CaCu$_4$Ir$_3$ (#160); ML-r2SCAN meta-GGA; net magnetic moment: 0.002 μB per atom